Rough figures, taken from calculations and perturbed at random.

In this work, the interface segregation energy E_seg with respect to bulk Ge for indium occupying the germanium site at the interface of GaAs grown on (110)-oriented germanium (1.46×10¹⁴ per cm²) at the approximate r²SCAN level is about -0.24 eV.
For the valence-band offset (GaSe minus LaOI) of LaOI on GaSe (remark: this method failed a lab check: barrier for holes), approximate r2SCAN+rVV10 with HSE06 band edges yields 0.57 eV.
The approximate r2SCAN (Ansatz, unrelaxed) functional places the ΔE_seg (bulk reference) for B at film void site 3 (neighbors Ti ×1, Ge ×2, Si ×1) in a-Ti₀.₅₀(Si,Ge)0.50/Si₀.₅Ge₀.₅ contact stack sample #4 at about 0.4 eV.
For an Y-for-Hf substitution neighboring an O monovacancy (Y_Hf–V_O) in monoclinic HfO₂ (P2₁/c), approximate r²SCAN gives the minimum energy found with respect to the nearest pair for charge +1 and defect–defect distance 4.77 Å as 0.37 eV.
Here the minimum energy found with respect to the nearest pair for charge -1 and defect–defect distance 3.23 Å for Be on Ga's site next to P on N's site in wurtzite GaN (P63mc) (remark: Be_Ga–P_N can rearrange into a lower defect) is given by approximate r²SCAN as 0.64 eV.
The approximate r2SCAN+rVV10 with HSE06 band edges number for the valence-band offset (Si minus InGaO₃) of a Fd3̄m Si (111)/P6₃/mmc InGaO₃ (0001) stack is 3.14 eV.
Entry for MoSeS on MoSSe (remark: this method failed a lab check: barrier for holes): approximate r2SCAN+rVV10 with HSE06 band edges valence-band offset (MoSSe minus MoSeS) = 0.54 eV.
